Throughout this document, values are a machine-learned model's estimates of what the named functional would produce, not calculations or measurements. Some random noise has been added.

What does estimated HSE06 give for the complex binding energy (sum of the two neutral formation energies minus that of the neutral pair) of a pair of adjacent defects in bulk hexagonal BN comprising an extra Pd atom between lattice sites and Mg on the B sublattice? about 5.26 eV.
The estimated HSE06 functional places the binding energy (cost of moving the two defects far apart, all species neutral) for the vanadium-on-C substitution in the first coordination shell of an extra Ag atom between lattice sites in C (Fd-3m) at 5.3 eV.
When the 1NN complex of an adsorbed F atom with the C_Se substitutional defect in monolayer MoSe2 is treated with estimated HSE06, the pairing energy (isolated neutral defects minus neutral pair, positive if bound) is 3.0 eV.
The estimated HSE06 prediction for the neutral-pair binding energy of the Ti_i defect and substitutional Pt on the Ga site on neighbouring sites in InGaAs2 (P-4m2) is 1.7 eV.
Result for the nearest-neighbour configuration of substitutional As on the O site and Na occupying one Si site in SiO2, estimated HSE06 level, neutral-pair binding energy (positive when the pair is more stable than its separate neutral parts): 8.1 eV.
What does estimated HSE06 give for the pair binding energy (neutral charge states, negative if unbound) of WS2 (P63/mmc) with substitutional Bi on the S site sitting right next to Cl occupying one S site? about 1.05 eV.
For Ru on the In sublattice immediately neighbouring Sc on the In sublattice in InP, the estimated HSE06 defect binding energy (pair and separate parts all uncharged, positive means bound) is 0.0 eV.
If you need the defect-defect binding energy for substitutional Cd on the Si site as a nearest neighbour of the F_i defect in orthorhombic Si2N2O (remark: all defects neutral), estimated HSE06 gives 1.3 eV.
In the case of the P-on-O substitution and the Bi-on-Ge substitution in adjacent positions in the rutile GeO2 lattice (remark: all defects neutral), the pair binding energy from estimated HSE06 is 2.6 eV.
According to estimated HSE06, the defect-pair binding energy (all species neutral, positive for attraction) for the Te_O substitutional defect immediately neighbouring interstitial Li in rock-salt MgO equals 0.3 eV.
